Output of a DFT surrogate for real and hypothetical materials (not simulated directly):

With ML-HSE06 + spin-orbit coupling, we obtain for In0.5625Ga0.4375As0.875P0.125/Hg0.625Cd0.375S0.875Se0.125 on GaSb(001) (remark: this method failed a lab check) a valence-band edge of the first layer above that of the second layer of 0.64 eV.

With ML-DFT-r2SCAN, we obtain for BaY2TiO6 (C2/m, No. 12) an estimated VBM–CBM gap of 3.70 eV.

With an ML model of a learned potential, we obtain for amorphous LaSiOxNy (La:Si = 63:37, O:N = 65:35) a ρ of 5.29 g/cm3.

Calculations on InGaSe3 (Cc, No. 9) with ML-r²SCAN+rVV10 yield a hole eff. mass of 0.94 m₀.

Calculations on V2SrO6 (P-31m, No. 162) with ML-r²SCAN+U yield a modulus of rigidity of 44.2 GPa.

Calculations on the (111) surface of Fe5Sn (C2/m, No. 12) with ML-DFT-r2SCAN yield a ΔE_O* (r2SCAN) of -0.91 eV.

Calculations on AuInCl4 (I-4, No. 82) with ML-DFT-HSE06 yield an estimated VBM–CBM gap of 2.91 eV.

With ML-DFT-PBEsol, we obtain for ThCoGe2 (Cmcm, No. 63) a resistivity ρ at 300 K of 33.8 μΩ-cm.

Calculations on Ag(001) bonded to Ta-terminated aluminium diboride-structured TaB2(0001) with ML-r²SCAN+rVV10 (remark: this method failed a lab check) yield a work of separation W_sep of 3.24 J/m2.

With ML-DFT-r2SCAN, we obtain for V3Fe (Pm-3n, No. 223) a mean linear CTE at 300 K of 7.2 10⁻⁶/K.

Calculations on cubic SrN2O6(100)/rhombohedral RbHoSe2(0001) with ML-r²SCAN+rVV10 (remark: this method failed a lab check) yield a work of separation W_sep of 0.27 J/m2.

With ML-DFT-r2SCAN, we obtain for the (20-1) surface of HgGa2Se3 (C2/m, No. 12) an ionization energy of 5.69 eV.

Calculations on the (11-20) surface of Zr2Mn2SiAsSe2 (P63mc, No. 186) with ML-DFT-r2SCAN yield an E_surf of 1.04 J/m2.

With ML-r²SCAN with hybrid band edges, after melting in r²SCAN, we obtain for amorphous Sc1O1.09N0.27 on InGaAs2 (remark: this method failed a lab check) a conduction-band offset ΔE_c (barrier for electrons) of 2.34 eV.

Calculations on NaGaOSe (I212121, No. 24) with ML-r²SCAN+rVV10 (remark: without LO-TO splitting) yield a highest optical phonon frequency at Γ of 675 cm^-1.

With ML-r²SCAN+U, we obtain for LaPaTlIO7 (C2/m) a hole eff. mass of 2.43 m₀.